Approximate values: calculated results with some random noise added.

The approximate HSE06 hybrid DFT prediction for the change in band lineup (Al₀.₂₅Ga₀.₇₅As minus GaAs) of the Sc-for-Al or Sc-for-Ga substitution at the heterointerface of Al₀.₂₅Ga₀.₇₅As on (001)-oriented GaAs (1.56×10¹⁴ cm⁻²) is -0.01 eV.
The predicted electron barrier from Ga₂O₃ into CaSc₂O₄ for the CaSc₂O₄(100) (Pnma)/Ga₂O₃(100) (C2/m) heterojunction, using approximate r²SCAN+rVV10 with HSE06 band edges, is about 1.46 eV.
For Fe migration by the interstitial mechanism in La2O3 (P-3m1, hexagonal, charge +3, unpaired electrons: 5) (remark: The lowest form's or the saddle's largest moves, in the smaller cell and then in HSE06, add up to over 0.8 Å, so HSE06's value is less sure), the upper-bound migration barrier for 3D percolation expected from approximate r2SCAN meta-GGA is 2.37 eV.
In the approximate HSE06 hybrid DFT description of a complex of a Mg atom occupying a Si lattice site and an Al atom occupying a Si lattice site in α-quartz SiO₂ (remark: the host may rearrange around Al_Si–Mg_Si(0); the host may rearrange around Mg_Si(0)), the Eb (neutral defects, energy released on pairing) is 1.90 eV.
The predicted p-type SBH for a NiTe₂(0001) (P3̄m1)/MgBr₂(0001) (P3̄m1) Schottky contact (remark: this method failed a lab check: a barrier's change between two metals on one substrate), using approximate r²SCAN+rVV10 with HSE06 band edges, is about 2.95 eV.
For a complex of a Si atom occupying a Ga lattice site and a Se atom occupying an As lattice site in zinc-blende GaAs (No. 216), the Eb (Fermi energy at the valence band edge, energy released on pairing) at the approximate HSE06 hybrid DFT level of theory is about -0.34 eV.
Estimated n-type SBH for AlGaAs₂(110) with a WNi₄ overlayer (remark: this method failed its lab check) (approximate r²SCAN with HSE06 band edges): about 0.92 eV.
In this work, the electron barrier from Hg₀.₁₂₅Zn₀.₈₇₅Te into In₀.₉₃₇₅Ga₀.₀₆₂₅P₀.₆₂₅Sb₀.₃₇₅ for the Zn₀.₈₇₅Hg₀.₁₂₅Te/In₀.₉₃₇₅Ga₀.₀₆₂₅P₀.₆₂₅Sb₀.₃₇₅ interface, strained to GaSb (110) (remark: this method failed a lab check: barrier for electrons) at the approximate HSE06 with spin–orbit coupling level is about -0.8 eV.
